# Learned estimates of DFT results for real and hypothetical materials

| compound | space group | case | theory | remark | result |
|---|---|---|---|---|---|
| Rh7Pt7RuGa7Mg7 | P4/mmm, #123 | - | ML-r2SCAN | - | plasma frequency 4.55 eV |
| Pd2AgAs6 | Pca21 | - | ML-PBEsol + spin-orbit coupling | - | resistivity at 300 K 50 μΩ cm |
| Al2Co6Ni | Fmmm, #69 | - | ML-r2SCAN | - | formation energy -0.20 eV per atom |
| a-SiC:H (10 at.% Si, 67 at.% C and 23 at.% H, ρ = 2.675 g/cm³) | - | - | ML-r2SCAN+rVV10 | a learned potential made the glass | formation energy 0.40 eV/atom |
| Ag2CdSiSe2S2 | C2 | (201) surface, from the bulk band edges | ML-r2SCAN | - | ionization potential 5.70 eV |
| Au5AgS4 | P-1, #2 | - | ML-r2SCAN | - | mean electron effective mass 0.38 electron masses |
| a-Al22.8La17.2O60 | - | - | ML-r2SCAN+rVV10 | a learned potential made the glass | density 4.74 g/cm³ |
| Al3Mg4Ge | Pmm2, #25 | - | ML-r2SCAN | - | shear modulus 25.1 GPa |
| BaAu2P4 (001) (Fddd)/ZnTe (110) (F-43m) junction, lattice match 2 | - | - | ML-r2SCAN+rVV10 with HSE06 band edges | - | valence offset (film less substrate) 0.16 eV |
| MnSrGeO5 | P212121, #19 | - | ML-r2SCAN+U, with HSE06's ε∞ | - | static dielectric constant 12.4 |
| ULi4O5 | I4/m, #87 | S incorporated on the O sublattice | ML-r2SCAN with HSE06 band edges | further charges may be stable | transition level above valence band (+1/0) 0.99 eV |
| Al7KS2N6 | Pnma, #62 | - | ML-r2SCAN+rVV10 | - | estimated band gap 3.56 eV |
| zirconium monogermanide (110) surface | Cmcm, #63 | - | ML-r2SCAN | - | work function 3.55 eV |
| PdSn3 on ZnO(000-1) | - | - | ML-r2SCAN with HSE06 band edges | this method failed a lab check | electron barrier 0.27 eV |
| Co2MnGe (100) (Fm-3m)/Ba3P2O8 (0001) (R-3m) contact | - | - | ML-r2SCAN+rVV10 with HSE06 band edges | this method failed a lab check | electron barrier 2.73 eV |
| GaPd7P2 | I4/mmm, #139 | - | ML-r2SCAN | - | plasma frequency 4.33 eV |